crystal	theory	remark	hole barrier from the film into the substrate [eV]
Fm-3m NaCl(100) on R-3m KPrO2(10-14)	ML-r2SCAN+rVV10 with HSE06 band edges	4f levels left out	-1.92
P4/nmm SrHBr(001) on Pnma CaTiO3(001)	ML-r2SCAN+rVV10 with HSE06 band edges	-	0.65
InGaP2(112) (P-4m2) [zincblende (110)]/CsPbBr3(010) (Pnma) interface	ML-r2SCAN+rVV10 with HSE06 band edges	-	0.23
Fddd Sc2S3(001) on P63/mmc MoS2(0001), fit 2	ML-r2SCAN+rVV10 with HSE06 band edges	-	-0.02
Fm-3m Ar(100) on P63/mmc MoS2(0001)	ML-r2SCAN+rVV10 with HSE06 band edges	-	-5.34
ZnF2(100) (P4_2/mnm)/LiTa3O8(110) (C2/c) interface	ML-r2SCAN+rVV10 with HSE06 band edges	-	-1.03
Ga2Se3(010) (Cc)/Ga2AsP(001) (P-4m2) [zincblende (100)] interface	ML-r2SCAN+rVV10 with HSE06 band edges	-	-0.65
LaScO3(001) (Pnma)/AlGaAs2(100) (P-4m2) [zincblende (110)] interface	ML-r2SCAN+rVV10 with HSE06 band edges	-	-3.11